## CeZn2Ge3O10 in #186
ML-r²SCAN+U, with HSE06's ε∞ results
static relative permittivity: 14.6

## Bi2Si2O7 in P43212
ML-r2SCAN results
static relative permittivity: 20.1

## CsLiAcF5 in Cmcm
ML-HSE06 results
static relative permittivity: 9.0

## chalcopyrite BeGeAs2
ML-r²SCAN and r²SCAN+rVV10 results
static relative permittivity: 12.1

## Ba6TlIn2SbO11 in #2
ML-r2SCAN results
static relative permittivity: 22.5

## MgCoFe2Mo2O8 in #12
ML-r²SCAN+U and HSE06 results
static relative permittivity: 12.0

## CuScSnS4 in #19
ML-r2SCAN results
static relative permittivity: 16.3

## K6Na3FeNi3F20 in #188
ML-r²SCAN and HSE06 results
static relative permittivity: 6.37

## Cs2KCo(CN)6 in #5
ML-r2SCAN results
static relative permittivity: 5.48

## CuNiAsO4 in #63
ML-PBEsol+U results
static relative permittivity: 11.0

## Cs4Rb6Cd5Hg5F30 in P21/c
ML-r2SCAN results
static relative permittivity: 9.7

## Ba2V9Si2Se4S18 in P-1
ML-r2SCAN results
static relative permittivity: 16.3

## BaTmAgTe2Se in #63
ML-r²SCAN and r²SCAN+rVV10 results
static relative permittivity: 15.2

## BeMg5Ta2O2N6 in #100
ML-r2SCAN results
static relative permittivity: 38.7

## Ca8ZnTeW6O27 in Cm
ML-r2SCAN results
static relative permittivity: 26.2

## CoTcSb2O6 in #15
ML-r²SCAN+U and HSE06 results
static relative permittivity: 17.8

## Co5MnSe8 in #216
ML-r²SCAN and r²SCAN+rVV10 results
static relative permittivity: 16.6

## Tl4In3SiSb3Se7 in Cc
ML-r²SCAN and r²SCAN+rVV10 results
static relative permittivity: 24.4

## Ag2MnGeS4 in #121
ML-r2SCAN results
static relative permittivity: 9.1

## BiAu2PSe4 in #23
ML-r²SCAN and r²SCAN+rVV10 results
static relative permittivity: 18.5

## Ba3As2P in P-62m
ML-r²SCAN and r²SCAN+rVV10 results
static relative permittivity: 12.7

## RbP2IO8 in #12
ML-r2SCAN results
static relative permittivity: 11.1

## AgBaInSe3 in #8
ML-r²SCAN and r²SCAN+rVV10 results
static relative permittivity: 12.9

## Ba3V2S7 in P63
ML-r²SCAN and r²SCAN+rVV10 results
static relative permittivity: 12.8

## SrCuYSe2S in #63
ML-r2SCAN results
static relative permittivity: 14.6

## Ag9Te4As3Se2S6 in #2
ML-r²SCAN and r²SCAN+rVV10 results
static relative permittivity: 14.5

## Ag2GaAlTe4 in I-4
ML-r²SCAN and r²SCAN+rVV10 results
static relative permittivity: 10.7

## NpZr3N6 in #148
ML-r2SCAN results
static relative permittivity: 29.5

## K5AlW6O22 in #5
ML-r²SCAN and PBEsol+U results
static relative permittivity: 9.2

## GaNb3O9 in #8
ML-r²SCANh results
static relative permittivity: 25.7

## AlInCo4Sn2O12 in #2
ML-r²SCAN and HSE06 results
static relative permittivity: 12.9

## Sr2RaSe3 in #164
ML-r²SCAN and r²SCAN+rVV10 results
static relative permittivity: 10.9